Estimates, from a fitted model

For each compound: ML-estimated volume per atom [Å³]; ML-estimated bulk modulus B [GPa]; ML-estimated shear modulus [GPa]; ML-estimated formation enthalpy per atom [eV/at.]
LiFeH4C2BrO6 = 11.54 30.6 16 -1.3
Bi3H4I13O36 = 14.76 33.7 18 -0.54
F2Fe2OSe2Sr2 = 17.34 66 34 -2.3
SnBi2S4 = 24.9 40.2 22 -0.40
Fe2NO4 = 11.03 110 46 -1.3
Ga8Mo3O8 = 13.37 123 64 -1.6
Ba2O15V4Zn3 = 14.03 55 28 -2.5
O5Rb2 (#19) = 19.57 17.2 7.1 -0.8
SiTmB2S2 = 15.67 95 64 -1.1
BaO5Te2 (#61) = 17.71 34.5 19 -1.8
Cl5Cu2K3 = 25.7 20.7 10 -1.6
CsP2Ru2 (#139) = 22.5 52 34 -0.70
BaO6PtSe = 14.62 90 38 -1.5
FeO14S2Sm2Te2 = 13.86 53 30 -2.1
Na3InGe2O7 = 13.69 70 31 -2.0
Mg2H3ClO3 = 10.87 38.5 25 -2.0
Ca4N5 (#87) = 15.42 79 43 -0.75
Ca3Co4Pb4 = 21.7 62 28 -0.20
CoI3La3 = 35.3 26.4 13 -1.2
KLi3SiS4 = 20.5 29.2 15 -1.4
FNa3O9P3V = 12.54 56 30 -2.6
SnH6Au2C6S4 (#15) = 15.34 14.5 8 0.07
Au8Bi8Pd4Sc2Te3 = 22.9 81 20 -0.35
ScPd0.97PPt0.03 = 15.66 147 70 -1.3